Predictions of a model fitted to DFT for materials that may not exist

1. amorphous Pt47Ta28Nb25 oxide: ML-r²SCAN (remark: a learned potential made the glass) static dielectric constant 18.2
2. tetragonal FeSn₂ (110) on cubic La₂Sn₂O₇ (100): ML-r2SCAN+rVV10 with HSE06 band edges (remark: this method failed a lab check) electron barrier 1.05 eV
3. MnScVO₅ in C2/c: ML-r2SCAN+U shear modulus 43.9 GPa
4. SrMg7Si4O16 in Pmmm, Tm on Mg's site: ML-DD-RSH-CAM (remark: further charges may be stable; 4f levels left out) transition level above valence band (0/-1) 8.40 eV
5. amorphous Hf51Zr35Sr14 oxynitride with 36% N: ML-r2SCAN+rVV10 (remark: a learned potential made the glass) density 7.49 g/cm³
6. tetragonal SnO (001)/tetragonal AgYTe₂ (100) heterostructure, lattice match 2: ML-r2SCAN+rVV10 with HSE06 band edges valence offset (film less substrate) 1.11 eV
7. ZnGeTeO6 in P312: ML-r²SCAN estimated band gap 2.67 eV
8. Cs2ZnO2 in I4/mmm, interstitial Zn: ML-r2SCAN with HSE06 band edges (remark: further charges may be stable) transition level above valence band (+1/0) 2.29 eV
9. tetragonal CuAu (110) on GaSe (0001) [P6₃/mmc]: ML-r2SCAN+rVV10 with HSE06 band edges (remark: this method failed a lab check) electron barrier 0.47 eV
10. Sc₅Hf₄S in Immm: ML-r²SCAN bulk modulus 80 GPa
11. Hf₄Sn₂N₃ in P3̄m1: ML-LDA bulk modulus 157 GPa
12. CaFeHf₂N₄ in Cmcm, (010) face: ML-r²SCAN work function 2.07 eV
13. V₄AgS₅ in R3m: ML-r²SCAN plasma frequency 1.11 eV
14. a-Si₂₀.₁La₈.₃Al₇.₆O₆₄: an ML model of a learned potential density 3.37 g/cm³
15. MnOsB₂ in Pmc2₁, (021) face: ML-r²SCAN surface energy 2.39 J/m²
16. CaSrGa4 in P6/mmm: ML-r²SCAN estimated band gap 0.00 eV